These calculated values have been blurred a little, so none is exact.

For the grain boundary segregation energy per defect of a Σ5(310) grain boundary in Cu, second form, with O in hole 3, approximate r²SCAN yields about -1.4 eV.
The approximate r²SCAN grain boundary segregation energy per defect for the C-doped Mo Σ13(320) grain boundary (configuration 2, dopants at both interstitial sites 1 and 2) is about -2.7 eV.
If approximate r²SCAN (Ansatz, on a learned potential's structure, mesh ang: 32) is used for the C-doped Cu Σ5(310) GB (interstitial site 1), the resulting grain boundary segregation energy per defect is -0.3 eV.
Here the grain boundary segregation energy per defect for the Σ11(113) boundary of molybdenum with C solute in interstice 3 is given by approximate r²SCAN as about -1.2 eV.
Applied to a Σ = 13 (510) boundary in molybdenum with two atoms missing (one from the expanded site, one from the compressed site), approximate r²SCAN gives the grain boundary segregation energy per defect as about -3.0 eV.
The grain boundary segregation energy per defect that approximate r²SCAN (VASP, mesh ang: 45) assigns to the Σ27(115) boundary of Co co-doped with H (interstitial sites 1 and 3) and Si (small-volume substitutional site) is about -0.42 eV.
In the approximate r²SCAN description of the S-doped Ru (11-23) grain boundary (dopant at interstitial position 2, large-volume Ru site vacant), the grain boundary segregation energy per defect is about -2.86 eV.
What does approximate r²SCAN give for the grain boundary segregation energy per defect of the Ru(10-15) GB with C_i at site 1? about -1.33 eV.
Modelling a Σ27(115) rhodium grain boundary with fluorine segregated to interstitial position 1 and chlorine to the spacious substitutional position with approximate r²SCAN (Ansatz, relaxing), one finds that the grain boundary segregation energy per defect is -2.24 eV.
Next is a Σ13(510) CSL boundary in Mo with solute C placed interstitially at site no. 1, where approximate r²SCAN puts the grain boundary segregation energy per defect at -2.5 eV.
The grain boundary segregation energy per defect obtained with approximate r²SCAN (VASP, on a learned potential's structure, coarse mesh) for the Ru(21-30) GB with C_i at site 1 is -1.61 eV.
[approximate LDA (Quantum ESPRESSO, on a learned potential's structure, mesh ang: 32)] The grain boundary segregation energy per defect for a Σ19(331) grain boundary in Cu with substitutional S at the tight site is -0.61 eV.
